Estimated by a model fitted to DFT

| Formula | Method | Remark | Result |
|---|---|---|---|
| film of TiAl(101) on ScB<sub>2</sub>(0001) | ML-predicted r2SCAN+rVV10 | - | separation work 5.61 J/m² |
| La<sub>2</sub>SiO<sub>5</sub>(−101) (X1 oxyorthosilicate type) covered by Nb(110) | ML-predicted r2SCAN+rVV10 | this method failed a lab check: a work of adhesion's change between two substrates | ideal work of separation (W<sub>sep</sub>) 1.42 J/m² |
| film of Cu(100) on BaNb<sub>2</sub>O<sub>6</sub>(021) | ML-predicted r2SCAN+rVV10 | this method failed a lab check: work of separation | separation work 0.69 J/m² |
| P63/mmc Zr(10-10) on P63/mmc CrSb(0001) | ML-predicted r2SCAN+rVV10 | - | separation work 3 J/m² |
| Fm-3m Yb(110) on R-3m PtTe(0001) | ML-predicted r2SCAN+rVV10 | - | separation work 2.02 J/m² |
| Pm-3m TiRu(110) on Fm-3m NaBr(110) | ML-predicted r2SCAN+rVV10 | this method failed a lab check: work of separation | separation work 0.7 J/m² |
| film of YZn(100) on TiSe(10-10) | ML-predicted r2SCAN+rVV10 | - | separation work 2.18 J/m² |
| film of Ti<sub>3</sub>AlN(110) on Si<sub>2</sub>CN<sub>4</sub>(100) | ML-predicted r2SCAN+rVV10 | this method failed a lab check: work of separation | separation work 2.81 J/m² |
| Im-3m Na(110) on P4/mmm NbIr(100) | ML-predicted r2SCAN+rVV10 | - | separation work 1.72 J/m² |
| I4/m Nb21S8(110) on Fm-3m Au(110) | ML-predicted r2SCAN+rVV10 | - | separation work 3.97 J/m² |
| P63/mmc WB2(0001) on P6222 TaGe2(0001) | ML-predicted r2SCAN+rVV10 | - | separation work 5.23 J/m² |
| film of Ge(110) on Mg<sub>3</sub>NF<sub>3</sub>(100) | ML-predicted r2SCAN+rVV10 | - | separation work 0.57 J/m² |
| film of MoP(10-11) on GaO<sub>2</sub>H(100) | ML-predicted r2SCAN+rVV10 | this method failed a lab check: work of separation | separation work 0.92 J/m² |
| film of monoclinic BiVO<sub>4</sub>(11-1) on La<sub>3</sub>TaO<sub>7</sub>(001) | ML-predicted r2SCAN+rVV10 | - | separation work 0.98 J/m² |
| film of NaCl(110) on WO<sub>3</sub>(001) | ML-predicted r2SCAN+rVV10 | - | separation work 0.25 J/m² |
| P63/mcm Hf5Ge3(0001) on P-3m1 La2O2Se(0001) | ML-predicted r2SCAN+rVV10 | this method failed a lab check: work of separation | separation work 1.76 J/m² |